Estimates, from a fitted model

# ML-estimated formation enthalpy [eV/at.]; ML-estimated volume per atom [Å^3]
PuP12: -0.31 19.9
NaPr3Pa3IO16: -3.2 14.1
KNa2U2ReO11: -2.6 15.0
B8Mn4Np: -0.43 9.1
rubidium potassium plutonium chloride (Rb2KPuCl6): -2.3 34
potassium uranium oxide (K4UO5): -2.5 18.0
sodium neptunium iodide (Na4NpI5): -1.4 35
ytterbium thorium oxide (Yb2Th2O7): -3.9 14.1
thorium germanide (Th5Ge3): -0.77 27
Th-Rh compound ThRh8: -0.28 15.6
ThGe2O6: -2.7 13.1
Np-Nb compound NpNb3 [Pm-3m]: -0.04 19.4
plutonium copper oxide (PuCuO3): -2.4 12.3
zirconium thorium oxide (Zr3Th2O4): -2.8 15.6
UGe6SbAs9: -0.20 23
U-In-Ni compound UIn3Ni2: -0.29 19.4